an ML model of a dielectric-dependent hybrid + SOC predicts that NaTaO3/PbSnO3, (001) orientation, at the in-plane lattice constant of SrTiO3 (remark: this method failed a lab check) has a CBO (PbSnO3 relative to NaTaO3) of -0.3 eV.
an ML model of a dielectric-dependent hybrid + SOC gives SrSnO3/Ba0.5Pb0.5HfO3, (001) orientation, at the in-plane lattice constant of PbTiO3 (remark: this method failed a lab check) a CBO (Ba0.5Pb0.5HfO3 relative to SrSnO3) of 0.6 eV.
an ML model of a dielectric-dependent hybrid + SOC gives KNbO3/AgTa0.75Sb0.25O3, (001) orientation, at the in-plane lattice constant of NdScO3 (remark: this method failed a lab check) a CBO (AgTa0.75Sb0.25O3 relative to KNbO3) of 0.8 eV.
an ML model of a dielectric-dependent hybrid + SOC predicts that Ba0.5Sr0.5TiO3/KNbO3, (001) orientation, at the in-plane lattice constant of LaGa0.75Sc0.25O3 (remark: this method failed a lab check) has a CBO (KNbO3 relative to Ba0.5Sr0.5TiO3) of -0.6 eV.
an ML model of a dielectric-dependent hybrid + SOC gives BaZrO3/Ba0.5Pb0.5Zr0.5Sn0.5O3, (001) orientation, at the in-plane lattice constant of Ba0.5Pb0.5Zr0.5Sn0.5O3 (remark: this method failed a lab check) a CBO (Ba0.5Pb0.5Zr0.5Sn0.5O3 relative to BaZrO3) of -0.1 eV.
an ML model of a dielectric-dependent hybrid + SOC predicts that LaScO3/Ba0.5Pb0.5Zr0.5Sn0.5O3 on BiScO3(001) (remark: this method failed a lab check) has a CBO (Ba0.5Pb0.5Zr0.5Sn0.5O3 relative to LaScO3) of -1.6 eV.
an ML model of a dielectric-dependent hybrid + SOC predicts that NaTaO3/LaScO3, (001) orientation, at the in-plane lattice constant of K0.5Na0.5TaO3 (remark: this method failed a lab check) has a CBO (LaScO3 relative to NaTaO3) of 2.3 eV.
an ML model of a dielectric-dependent hybrid + SOC gives PbTiO3/K0.5Ag0.5Ta0.75Sb0.25O3, (001) orientation, at the in-plane lattice constant of LaAlO3 (remark: this method failed a lab check) a CBO (K0.5Ag0.5Ta0.75Sb0.25O3 relative to PbTiO3) of 0.4 eV.
an ML model of a dielectric-dependent hybrid + SOC predicts that PbTiO3/KTa0.5Nb0.5O3, (001) orientation, at the in-plane lattice constant of SrTiO3 (remark: this method failed a lab check) has a CBO (KTa0.5Nb0.5O3 relative to PbTiO3) of -0.3 eV.
an ML model of a dielectric-dependent hybrid + SOC predicts that KNb0.5Sb0.5O3/PbZr0.75Ti0.25O3, (001) orientation, at the in-plane lattice constant of SrTiO3 (remark: this method failed a lab check) has a CBO (PbZr0.75Ti0.25O3 relative to KNb0.5Sb0.5O3) of -0.4 eV.
an ML model of a dielectric-dependent hybrid + SOC gives PbZr0.25Sn0.75O3/BaSnO3, (001) orientation, at the in-plane lattice constant of Ca0.5Pb0.5HfO3 (remark: this method failed a lab check) a CBO (BaSnO3 relative to PbZr0.25Sn0.75O3) of -1.2 eV.
an ML model of a dielectric-dependent hybrid + SOC gives β-In0.25Ga1.75O3/β-Al0.75Ga1.25O3, (010) orientation, at the in-plane lattice constant of β-Al0.5Ga1.5O3 (remark: this method failed a lab check) a CBO (β-Al0.75Ga1.25O3 relative to β-In0.25Ga1.75O3) of 1.1 eV.
an ML model of a dielectric-dependent hybrid + SOC gives BaSn0.25Ti0.75O3/BaSnO3 on NdScO3(001) (remark: this method failed a lab check) a CBO (BaSnO3 relative to BaSn0.25Ti0.75O3) of -0.5 eV.
an ML model of a dielectric-dependent hybrid + SOC predicts that LaScO3/K0.5Ag0.5NbO3, (001) orientation, at the in-plane lattice constant of NdGaO3 (remark: this method failed a lab check) has a CBO (K0.5Ag0.5NbO3 relative to LaScO3) of -3.3 eV.
an ML model of a dielectric-dependent hybrid + SOC gives La0.5Y0.5Al0.5Sc0.5O3/Ba0.5Ca0.5ZrO3, (001) orientation, at the in-plane lattice constant of PrScO3 (remark: this method failed a lab check) a CBO (Ba0.5Ca0.5ZrO3 relative to La0.5Y0.5Al0.5Sc0.5O3) of -1.3 eV.
an ML model of a dielectric-dependent hybrid + SOC predicts that NaSbO3/BaSn0.25Ti0.75O3, (001) orientation, at the in-plane lattice constant of SrTiO3 (remark: this method failed a lab check) has a CBO (BaSn0.25Ti0.75O3 relative to NaSbO3) of 1.1 eV.